Estimated by a model fitted to DFT

TaN (P-6m2), Sr migration by the vacancy mechanism, WC-type, on N's site, paired with a vacancy of N; ML-estimated r2SCAN; activation energy for migration 4.83 eV
quartz (SiO2) (P3221), one Zn atom in place of a host Si atom and one Li atom in place of a host Si atom side by side; ML-HSE06; binding energy for Li_Si(-1) + Zn_Si(-1) → Li_Si–Zn_Si(-2) 1.34 eV
2H-WS2, sodium on the tungsten site beside aluminum replacing a tungsten atom; surrogate HSE06; neutral-state association energy 0.95 eV
wurtzite ZnO (P63mc), Nb on Zn's site next to interstitial K; ML-estimated HSE06; binding energy associated with Nb_Zn(+2) + K_i(+1) → Nb_Zn–K_i(+3) -0.89 eV
ZnSe (F-43m), S_Se bound to a nearest-neighbour Se vacancy [+1], zinc-blende; ML-predicted r2SCAN; hopping barrier for long-range diffusion 1.9 eV
crystalline InGaZnO4, with Ga and Zn ordered in rows, Zn substituting for Ga in the first coordination shell of a single Fe atom replacing Ga; ML-HSE06; binding energy for E_F pinned at mid-gap 0.07 eV
β-Ga2O3, Ni substituting for Ga and the Te-on-O substitution side by side; ML-estimated HSE06 (remark: shallow levels aren't counted); E_C − ε(+4/+3) 3.65 eV
Ge (Fd-3m), Co migration by the interstitial mechanism, diamond-cubic, charge +2; ML-predicted r2SCAN; migration barrier 0.38 eV
C (Fd-3m), 1NN complex of Sn occupying one C site with a single Sc atom replacing C; ML-predicted HSE06; complex binding energy for total charge -1 -0.69 eV
h-boron nitride, vanadium in an interstitial position adjacent to nickel in an interstitial position; ML-hybrid DFT (HSE06); binding energy E$_{b}$ (positive = bound) for (Ni$_\text{i}$–vanadium$_\text{i}$) (q = +1) from Ni$_\text{i}$ (q = 0) + vanadium$_\text{i}$ (q = +1) 1.35 eV
orthorhombic Si2N2O, Ar interstitial in charge state -2; surrogate r2SCAN; activation energy for migration 1.09 eV
GaSb (F-43m), boron migration by the interstitial mechanism, zinc-blende, charge -1; estimated r2SCAN; migration energy 0.72 eV
zircon, ZrSiO4, nearest-neighbour pair of a single Cu interstitial and Mn at a site normally held by Si; ML-HSE06; energy lowering upon pairing, Mn_Si(0) + Cu_i(+2) → Mn_Si–Cu_i(+2) 0.63 eV
HfSiO4 (I41/amd), Y_int(+3), zircon-type; ML-estimated r2SCAN; rate-limiting migration barrier 1.06 eV
CaF2, Ga substituting F and migrating via a F vacancy with charge -1, fluorite-type; surrogate HSE06; energy barrier for diffusion (excluding formation) 2.44 eV
LaAlO3 (R-3c), migration of interstitial Ga, rhombohedral, charge +1; ML-estimated HSE06; hopping barrier for long-range diffusion 1.26 eV